Machine-learning estimates, not calculations

According to surrogate r2SCAN+rVV10, a Cr₂AlC(0001) [P6₃/mmc]/Si₂N₂O(100) [Cmc2₁] stack (remark: this method failed a lab check: work of separation) has a work of separation (WoS) of 3.17 J m-2.
According to surrogate r2SCAN+rVV10, a BaAg₅(10-10) [P6/mmm]/Ga(111) [Cmce] stack has a work of separation (WoS) of 1.66 J m-2.
At the surrogate r2SCAN+rVV10 level, a Fe₂O₃(01-12) [R-3c]/RhF₃(01-12) [R-3c] stack shows a work of separation (WoS) of 1.67 J m-2.
According to surrogate r2SCAN+rVV10, a PrH₂(111) [Fm-3m]/Ti₈Se₃(001) [C2/m] stack has a work of separation (WoS) of 1.83 J m-2.
According to surrogate r2SCAN+rVV10, a NiSi₂(110) [Fm-3m]/Gd₃BiO₃(20-1) [C2/m] stack (remark: this method failed a lab check: work of separation) has a work of separation (WoS) of 1.79 J m-2.
At the surrogate r2SCAN+rVV10 level, an YMg(100) [Pm-3m]/Sb₂Te₃(0001) [R-3m] stack (remark: this method failed a lab check: work of separation) shows a work of separation (WoS) of 2.62 J m-2.
According to surrogate r2SCAN+rVV10, a BaO(100) [Fm-3m]/LaLuO₃(100) [Pnma] stack has a work of separation (WoS) of 0.84 J m-2.
At the surrogate r2SCAN+rVV10 level, a LiZnP(110) [F-43m]/TiPtGe(110) [F-43m] stack shows a work of separation (WoS) of 2.51 J m-2.
At the surrogate r2SCAN+rVV10 level, a Ga₂Te₅(121) [I4/m]/ZnAl₂Te₄(100) [I-4] stack shows a work of separation (WoS) of 0.39 J m-2.
At the surrogate r2SCAN+rVV10 level, a BaWO₄(112) [I4₁/a]/Ba₂ZnSb₂(011) [Ibam] stack shows a work of separation (WoS) of 0.63 J m-2.
According to surrogate r2SCAN+rVV10, a Nb₂AlC(0001) [P6₃/mmc]/Bi₄Se₃(0001) [R-3m] stack has a work of separation (WoS) of 2.92 J m-2.
According to surrogate r2SCAN+rVV10, a Sb₂Te₃(0001) [R-3m]/GeSe(001) [Pnma] stack has a work of separation (WoS) of 0.25 J m-2.
According to surrogate r2SCAN+rVV10, a Ru(0001) coating on Na₂O(111) (remark: this method failed a lab check: a work of adhesion's change between two substrates) has an interfacial cleavage energy of 0.76 J m-2.
According to surrogate r2SCAN+rVV10, a PdCu₃(110) [Pm-3m]/Ho(10-10) [P6₃/mmc] stack has a work of separation (WoS) of 3.73 J m-2.
According to surrogate r2SCAN+rVV10, a Hf(10-10) [P6₃/mmc]/V₂C(010) [Pbcn] stack has a work of separation (WoS) of 4.85 J m-2.
According to surrogate r2SCAN+rVV10, Rh(111) on CaSnO3(001) (orthorhombic perovskite structure) (remark: this method failed a lab check: a work of adhesion's change between two substrates) has an interfacial cleavage energy of 1.97 J m-2.
At the surrogate r2SCAN+rVV10 level, a NiGe(001) [Pnma]/NbTe₂(20-1) [C2/m] stack shows a work of separation (WoS) of 0.81 J m-2.
At the surrogate r2SCAN+rVV10 level, an YBO₃(100) [Cmcm]/PdS(110) [P4₂/m] stack shows a work of separation (WoS) of 0.75 J m-2.
According to surrogate r2SCAN+rVV10, a Si(110) [Fd-3m]/RbDyO₂(0001) [R-3m] stack has a work of separation (WoS) of 0.34 J m-2.
According to surrogate r2SCAN+rVV10, a W₂B(101) [I4/mcm]/CuAu(001) [P4/mmm] stack has a work of separation (WoS) of 4.6 J m-2.
According to surrogate r2SCAN+rVV10, a V(100) [Im-3m]/TaSi₂(10-11) [P6₄22] stack has a work of separation (WoS) of 4.7 J m-2.
According to surrogate r2SCAN+rVV10, R-3m RbDyO2(10-11) on P-3m1 SnSe2(0001) has a work of separation (WoS) of 0.4 J m-2.
At the surrogate r2SCAN+rVV10 level, a KAuO₂(001) [Pmmm]/NaInSe₂(01-12) [R-3m] stack shows a work of separation (WoS) of 0.28 J m-2.
At the surrogate r2SCAN+rVV10 level, a W(100) [Im-3m]/SrTl(111) [Pm-3m] stack shows a work of separation (WoS) of 2.42 J m-2.
At the surrogate r2SCAN+rVV10 level, a Cu₂O(110) [Pn-3m]/SiSe₂(010) [Ibam] stack shows a work of separation (WoS) of 0.74 J m-2.
According to surrogate r2SCAN+rVV10, P63/mmc NiSb(0001) on F-43m AlP(111)A (remark: this method failed a lab check: work of separation) has a work of separation (WoS) of 3 J m-2.
According to surrogate r2SCAN+rVV10, a NbC(100) [Fm-3m]/Ir₃Si(001) [I4/mcm] stack has a work of separation (WoS) of 4 J m-2.
At the surrogate r2SCAN+rVV10 level, a HfGe₂(001) [Cmcm]/PdCu₃(110) [Pm-3m] stack shows a work of separation (WoS) of 2.93 J m-2.
At the surrogate r2SCAN+rVV10 level, Pnma GaO2H(100) on P42/mnm MgSb2O6(001) shows a work of separation (WoS) of 0.97 J m-2.
At the surrogate r2SCAN+rVV10 level, a LaTaO₄(001) [P2₁/c]/Ho₂O₂Se(01-11) [P-3m1] stack shows a work of separation (WoS) of 1.14 J m-2.
According to surrogate r2SCAN+rVV10, P4/mmm FePt(101) on I4/mcm Mo2B(101) has a work of separation (WoS) of 3.84 J m-2.
At the surrogate r2SCAN+rVV10 level, Fm-3m La(100) on R32 Ni3S2(10-11) shows a work of separation (WoS) of 2.9 J m-2.